Estimates from a network trained on simulations for known or invented materials (not simulated directly):

ML-r2SCAN+rVV10 and PBEsol+U run on Tl2CaSnTe4 (space group I-42m) finished: largest longitudinal g = 53 mV m/N